Formula; Space group; Functional; Interband contribution to ε_2 at 0.75 eV
In8Ga2Sb; C2/m; ML-DFT-r2SCAN; 114
MgRh2Bi; P4/nmm; ML-DFT-r2SCAN; 34.3
BaSc3Pt4; P4/mmm; ML-DFT-r2SCAN; 33.5
CaMnZn5; P4/mmm; ML-DFT-r2SCAN; 55
Ag4GaSb; Imma; ML-DFT-r2SCAN; 62
Sn5AsS4; I4/m; ML-r2SCAN+rVV10; 10.0
SrMgIr2Ga2; P-3m1; ML-DFT-r2SCAN; 26.2
InNb; P2_1/m; ML-DFT-r2SCAN; 40.3
InTi5N4; P-3m1; ML-DFT-r2SCAN; 56
Si2NiAl8; P4/mmm; ML-DFT-r2SCAN; 74
CaSc2Cd; P4mm; ML-DFT-r2SCAN; 41.2
Sc4ZrN5; I4/m; ML-DFT-r2SCAN; 1.39